At the ML-r2SCAN+rVV10 level, In3V2Bi4 (space group C2/m) shows a cohesion energy calculated with SO coupling of 2.77 eV atom⁻¹. At the ML-r2SCAN+rVV10 level, Cu4TiTe4 (space group P-43m) shows a cohesion energy calculated with SO coupling of 3.67 eV atom⁻¹. According to ML-DFT-r2SCAN, Sr4Mn7Ga9 (space group P-4m2) has a cohesion energy calculated with SO coupling of 3.09 eV atom⁻¹. At the ML-r2SCAN+rVV10 level, Ca3Th2Co2Sb36Ir12 (space group P6_3/m) shows a cohesion energy calculated with SO coupling of 4.20 eV atom⁻¹. According to ML-DFT-r2SCAN, Y2RhZnAl4 (space group Amm2) has a cohesion energy calculated with SO coupling of 4.35 eV atom⁻¹. At the ML-DFT-r2SCAN level, Mn2Pd4SnAs (space group R-3m) shows a cohesion energy calculated with SO coupling of 4.04 eV atom⁻¹. At the ML-DFT-r2SCAN level, Sr2AuO3 (space group Cmcm) shows a cohesion energy calculated with SO coupling of 4.71 eV atom⁻¹. According to ML-r2SCAN+rVV10, Ba9Mg2In3Bi7 (space group P2/c) has a cohesion energy calculated with SO coupling of 3.07 eV atom⁻¹.